To the reader: each result here is what a machine-learned model estimates the named functional would give, not a calculation or measurement. Some random noise has been added.

Surrogate r2SCAN+rVV10 | the Ni(111)/N-ended Ta2N(11-21) (ε-Fe2N structure) interface with Al impurities at 1.2e15 cm⁻² (remark: this method has passed no lab check, and failed one on pairs that react) | work of adhesion (energy per area to part the interface into relaxed surfaces, leaving the impurity where the energy is lower) | 2.24 J/m²
With exchange and correlation described by surrogate r2SCAN+rVV10, the work of separation for an overlayer of TiN(001) on quartz-type SiO2(0001) with 0.54 ML of P at the buried interface (remark: this method failed a lab check: a work of adhesion's change between two substrates) is about 0.2 J/m2.
The entry for the Ag(111)/Hf-ended aluminium diboride-type HfB2(0001) junction incorporating B at an areal density of 13.5 nm^-2 (remark: not checked against measurements) records the surrogate r2SCAN work of separation (relaxed separated slabs minus the joined interface, per unit area, with the impurity on its preferred side) as 2.3 J/m².
The surrogate r2SCAN functional places the relaxed film-substrate work of separation for a layer of CuPd(110) on a substrate of In2O3(110) (bixbyite structure) with Cl at 4.1 atoms per nm² sandwiched between them (remark: not checked against measurements) at 0.2 J/m2.
If you need the relaxed work of separation (impurity left on the energetically preferred surface) for a layer of Ce(111) on a substrate of rock salt-type ZrC(001) with 13.6 O atoms per square nanometre sandwiched between them (remark: not checked against measurements), surrogate r2SCAN gives 1.11 J/m².
As for a film of Ir(111) on Nb2O5(110) (B-type pentoxide structure) with 8.2e14 H atoms per square centimetre at the interface (remark: this method failed a lab check: a work of adhesion's change between two substrates), the relaxed work of adhesion with surrogate r2SCAN+rVV10 comes out at about 1.08 J/m².
